{"formula": "LiSmGeO4", "sg": "Pnma", "xc": "ML-r²SCAN", "remark": "4f levels left out", "predicted dE_g/d ln V [eV]": -2.8}
{"formula": "BiLuO3", "sg": "Pna21", "xc": "ML-r²SCAN", "predicted dE_g/d ln V [eV]": 1.7}